Values estimated by a neural network for real and hypothetical materials (not first-principles results).

ML-r²SCAN+rVV10 run on hexagonal Ti₂InN(0001) on top of zinc-blende BN(100) (remark: this method failed a lab check) finished: work of separation = 5.21 J/m²
ML-r²SCAN+rVV10 run on Fddd RuAl2(001) on P-3m1 Mg3Sb2(0001) (remark: this method failed a lab check) finished: work of separation = 1.56 J/m²
ML-r2SCAN meta-GGA run on La2Cu3Ge4Ga (P-4m2) finished: plasma frequency = 3.35 eV
ML-r²SCAN+rVV10 run on Pr₂Ba₂At (0001) (No. 194) finished: work function = 2.94 eV
ML-r²SCAN+rVV10 run on cubic V₃Sb(100) on top of TiO₂(100) (P4₂/mnm) (remark: this method failed a lab check) finished: work of separation = 2.25 J/m²
an ML model of the study of adsorption in HSE06 (starting from r²SCAN's structures) run on Sr₄CrMoO₈ (201̄) (No. 12) finished: adsorption energy of H by HSE06 = -0.46 eV
ML-r²SCAN+rVV10 run on Gd₄Ag₂O₇ (111̄) (No. 14) finished: ionization energy = 5.08 eV
ML-r2SCAN meta-GGA run on amorphous Ag74Hf20In6 oxide (remark: a learned potential made the glass) finished: static dielectric constant = 17.6
an ML model of the study of a defect (r²SCAN+rVV10, against HSE06's band edges) run on IrPTe (No. 198), interstitial H atom (remark: further charges may be stable) finished: defect's formation energy in mid-gap, under the growth that favours it = 1.62 eV
ML-r2SCAN meta-GGA run on YCu₂F₈ (No. 97) finished: energy of formation = -2.66 eV/atom
ML-r2SCAN meta-GGA run on Y3ZnGeI3O15 (P1), at 300 K finished: isotopically pure lattice thermal conductivity = 2.28 W/(m K)
ML-HSE06 hybrid DFT run on AgAuS (No. 62), Tm-for-Au substitution (remark: further charges may be stable; 4f levels left out) finished: transition level above valence band (+1/0) = 1.10 eV
ML-r2SCAN meta-GGA run on SrCo2P2 (Imm2) finished: energy of formation = -0.79 eV/atom
ML-r²SCAN+rVV10 run on tetragonal ZnSnP₂(110) on top of orthorhombic InGaN₂(100) [wurtzite (11-20)] (remark: this method failed a lab check) finished: work of separation = 1.46 J/m²
ML-r2SCAN meta-GGA run on K₂Zr(AsO₄)₂ (No. 147) finished: mean electron mass = 0.98 m_e
an ML model of a learned potential run on amorphous Ge22Si9Sb11Se40S18 finished: density = 3.97 g/cm³
ML-r²SCAN+rVV10 run on amorphous 48.2HfO₂·23.4Al₂O₃·18.4Nb₂O₅·9.9PbO (remark: a learned potential made the glass) finished: density = 6.26 g/cm³
ML-r²SCAN+rVV10 with HSE06 band edges run on face-centered cubic Ac(111)/cubic BaSe(100) (remark: this method failed a lab check) finished: electron barrier = 0.09 eV
ML-r²SCAN+rVV10 with HSE06 band edges run on monolayer WSi₂N₄ in contact with Mg(0001) (remark: this method failed a lab check) finished: electron barrier = 0.71 eV
ML-r²SCAN+rVV10 run on Mg8Zn3Sb6Te6Pb (C2) finished: estimated band gap = 1.16 eV
ML-r2SCAN meta-GGA run on Mg₂Mn₄Zn₆Cd₃Se₁₅ (No. 9) finished: mean lattice thermal conductivity with one isotope of each element at 300 K by the Boltzmann equation in r2SCAN = 5.6 W/(m K)
an ML model of a dielectric-dependent hybrid with spin–orbit coupling run on KNbO₃/CaZrO₃ interface on PbSn₀.₅Ti₀.₅O₃(001) (remark: this method failed a lab check) finished: electron barrier from the first layer into the second = 2.79 eV
ML-r²SCAN+rVV10 with HSE06 band edges run on orthorhombic Si₂N₂O(110)/cubic ZnSe(111)A heterojunction finished: valence offset (film less substrate) = -1.15 eV
ML-r²SCAN+rVV10 run on TiSn₂N₄ (No. 194) finished: estimated band gap = 0.82 eV
ML-r2SCAN meta-GGA run on amorphous Al46Te30Si24 oxynitride with 18% N (remark: a learned potential made the glass) finished: static dielectric constant = 10.1
ML-r2SCAN meta-GGA run on Sc6SiN7 (R-3m) finished: phonon-limited resistivity at 300 K = 31.2 μΩ cm
ML-r2SCAN meta-GGA run on SmPdGa2 (Cmmm) (remark: without LO-TO splitting) finished: top optical phonon = 248 cm-1
ML-r²SCAN+rVV10 run on P213 PtAl(100) on P213 PdGa(110) (remark: this method failed a lab check) finished: work of separation = 2.70 J/m²
ML-r2SCAN meta-GGA run on film of BaNb on a-Al₂O₃, with 4.5 interfacial O atoms per nm² (remark: a learned potential made the glass) finished: unrelaxed work of separation = 2.18 J/m²
ML-r²SCAN+rVV10 with HSE06 band edges run on orthorhombic TaVO₅(010)/cubic MgSe(100) heterojunction finished: valence offset (film less substrate) = -3.11 eV
an ML model of a learned potential run on amorphous 33.1La₂O₃·64.9SiO₂·2Ta₂O₅ finished: density = 4.70 g/cm³
ML-r²SCAN+rVV10 with HSE06 band edges run on cubic LiZn(110)/tetragonal NbO₂(100) (remark: this method failed a lab check) finished: electron barrier = 0.43 eV